Machine-learning estimates, not calculations

We ran ML-estimated r2SCAN+rVV10 on Im-3m Li(100) on P-62m Pt2Ge(10-10) and found that its interface separation energy is 2.78 J/m2.

When a film of VTc(100) on cubic SrZrO$_3$(100) is calculated with ML-estimated r2SCAN+rVV10 (remark: this method failed a lab check: work of separation), the interface separation energy is 3.16 J/m2.

When a film of ZrGe(010) on Nb$_3$Al$_2$C(100) is calculated with ML-estimated r2SCAN+rVV10, the interface separation energy is 3.1 J/m2.

When a film of Ga(111) on Ni$_2$B(110) is calculated with ML-estimated r2SCAN+rVV10, the interface separation energy is 3.76 J/m2.